{"formula": "Cs2Hg3Se4", "sg": "Ibam", "xc": "ML-r2SCAN+rVV10", "effective mass of electrons [mₑ]": 0.265}
{"formula": "HfCeO2N", "sg": "Pna21", "xc": "ML-r2SCAN", "effective mass of electrons [mₑ]": 3.9}
{"formula": "C14H10N4O4", "sg": "P-1", "xc": "ML-r2SCAN+rVV10", "effective mass of electrons [mₑ]": 5.7}
{"formula": "K4CdF6", "sg": "P21212", "xc": "ML-r2SCAN", "effective mass of electrons [mₑ]": 0.63}